# Output of a DFT surrogate for real and hypothetical materials (not calculations)

CrO(SO₄) [Pnma]
functional: ML-r2SCAN+U
vibrational contribution to the free energy at 100 K: 93 meV per atom

Ni3Se4O10I2 [C2/m]
functional: ML-r2SCAN+U
vibrational contribution to the free energy at 100 K: 56 meV per atom